Surrogate-model predictions

Q: What does ML-predicted hybrid DFT (HSE06) give for the Nᵢ–Te_O center in polar orthorhombic hafnium oxide (space group No. 29) (remark: shallow levels aren't counted)?
A: The (+1/-1) level relative to the valence band maximum is 2.8 eV.